Estimates, from a fitted model

# ML-estimated bulk modulus [gigapascals]; ML-estimated thermal conductivity [W/mK]; ML-estimated shear modulus [GPa]; ML-estimated heat of formation [eV per atom]
Sn2Ge3O8 41, 6.8, 37, -1.78
Mg(AlI$_{4}$)$_{2}$ 10, 0.58, 5.5, -0.93
La$_{4}$Zr$_{2}$SnGe$_{4}$ 75, 2.61, 45, -0.89
Cs$_{3}$BaBiAs$_{4}$S$_{14}$ (P2$_{1}$) 17, 0.52, 10, -0.70
C$_{12}$Br$_{10}$S 11, 1.71, 4.6, 0.10
N$_{2}$Mo$_{3}$Si 300, 15.9, 140, -0.49
Al$_{0.776}$Ge$_{0.024}$Co$_{6.32}$W$_{0.88}$ 210, 19.8, 100, -0.10
NaTiGe$_{0.2}$Si$_{1.8}$O$_{6}$ 110, 3.32, 64, -2.98
MnSn$_{2}$O$_{4}$ 80, 3.37, 31, -1.84
HfOs1.7Ru0.3 280, 10.8, 120, -0.40
Na2WBr3 19, 0.92, 9, -1.18
Sc$_{0.95}$Er$_{0.05}$S 110, 26.1, 60, -2.16
Se$_{0.6}$S$_{0.4}$ 12, 1.57, 7.5, 0.01
CaTiCl6 14, 1.35, 9, -2.10
Rb$_{2}$NaVO$_{4}$ 38, 1.11, 16, -2.34
PdBi$_{3}$ (Pnma) 54, 10.4, 15, -0.17
CuIF 31, 1.76, 13, -0.91
MgBi$_{4}$Se$_{7}$ (Cm) 45, 0.74, 20, -0.48
VCr2S4 (C2/m) 78, 3.15, 51, -1.02
F 4.0, 2.33, 3.5, -0.22
TbSiRh$_{3}$ 170, 15.9, 75, -0.92
TbMn6Si6 160, 6.6, 120, -0.43
Y2Zr2O7 170, 2.21, 90, -3.84
SiTePb$_{3}$S$_{8}$ 27, 0.60, 14, -0.42
Tb2Hf2S7 90, 1.03, 44, -2.06
Na$_{3}$Be$_{3}$FeF$_{12}$ 44, 2.75, 22, -3.21
Cu$_{2}$Mo$_{3}$Mg$_{0.4}$N$_{0.6}$ 230, 15.6, 90, -0.07
TiV$_{2}$ 140, 16.1, 32, -0.04
Ce2SeO2 90, 3.55, 47, -3.43
CaFeAsBr 42, 2.22, 20, -1.15
Pb3ZnNb2O9 110, 1.23, 49, -2.10
Cs$_{2}$HfBr$_{6}$ 13, 0.54, 7.0, -1.98